Machine-learning estimates for known or invented materials (not simulated directly)

ML-HSE06+SOC run on Mg0.125Zn0.875O/In0.3125Al0.25Ga0.4375N on AlN(0001) (remark: this method failed a lab check) finished: valence-band offset (Mg0.125Zn0.875O minus In0.3125Al0.25Ga0.4375N) = -0.2 eV
ML-r2SCAN run on (1 1 2)-oriented BaInSi surface in I4_1md, No. 109 finished: surface formation energy = 0.6 J m⁻²
ML-r2SCAN run on BeSn2Si3As2 in P-4m2, No. 115, temperature: 300 finished: average lattice thermal conductivity κL at 300 K without isotope scattering (Boltzmann transport equation, r2SCAN) = 61 W/(m·K)
ML-r2SCAN run on Er3HfMoS6 in Pmc2_1, No. 26 finished: unscreened plasma frequency ωp from the r²SCAN functional = 1.9 eV